Rough figures, taken from calculations and perturbed at random

* HfO2 in Pca21, Ta on Hf's site next to interstitial H: approximate HSE06 binding energy (positive if they attract) (Ta_Hf(+1) + H_i(+1) → Ta_Hf–H_i(+2)) 0.31 eV
* wurtzite ZnO in P63mc, nearest-neighbour pair of Mg occupying one Zn site and the Na-on-Zn substitution: approximate HSE06 (remark: a level of Na_Zn may be missing) binding energy (positive if they attract) (Fermi level at the conduction band's bottom) -0.01 eV
* wurtzite GaN, nearest-neighbour pair of one Al atom in place of a host Ga atom and a single N vacancy: approximate HSE06 thermodynamic +3/+1 level above the valence band 0.56 eV
* Ge, +1 state of mobile interstitial Ta, diamond-cubic, unpaired electrons: 2: approximate r2SCAN rate-limiting migration barrier (in all three dimensions) 1.27 eV
* β-Ga2O3, Ca in place of one Ga atom paired with Li at a Ga site: approximate HSE06 (remark: the host may rearrange around Ca_Ga–Li_Ga(+1)) location of ε(+1/0) above the valence band edge 1.01 eV
* wurtzite AlN in P63mc, B on Al's site next to interstitial H: approximate HSE06 transition level above valence band (+1/-1) 4.42 eV
* monoclinic ZrO2 in P21/c, substitutional Ca on the Zr site directly beside a single Al atom replacing Zr: approximate HSE06 (remark: the host may rearrange around Al_Zr–Ca_Zr(0); the host may rearrange around Ca_Zr(0)) binding energy (positive if they attract) (between neutral defects) 1.46 eV
* 4H-SiC, complex of As at a Si site and substitutional Ti on the Si sublattice: approximate HSE06 binding energy of the +1 complex -0.31 eV
* α-quartz SiO2 in P3221, oxygen vacancy beside aluminum in place of one silicon atom: approximate HSE06 thermodynamic charge transition level (+1/-1) from the valence band 4.14 eV
* HfZrO4 in Pc, C on O's site next to F on O's site, an ordered alloy: approximate HSE06 complex binding energy, C_O(-2) + F_O(-1) → C_O–F_O(-3) 0.08 eV
* alpha-Al2O3, F occupying one O site as a nearest neighbour of a single Hf atom replacing Al: approximate HSE06 (remark: some electrons of F_O–Hf_Al(-4) may be the host's own; some electrons of Hf_Al(-2) may be the host's own) binding energy for F_O(-1) + Hf_Al(-2) + e⁻ → F_O–Hf_Al(-4) 2.57 eV
* cubic diamond (C), Al at a C site next to interstitial H: approximate HSE06 transition level above valence band (-1/-2) 4.89 eV